Estimated by a model fitted to DFT

With ML-r2SCAN+rVV10, we obtain for the Co(10$\bar{1}$1) [P6$_3$/mmc]/CrO$_2$(101) [P4$_2$/mnm] interface a work of separation of 2.44 J/m².